Output of a DFT surrogate:

Compound; Space group; Theory; Estimated VBM–CBM gap [eV]
rhombohedral KLi6PtO6; R-3m; ML-DFT-HSE06; 0.1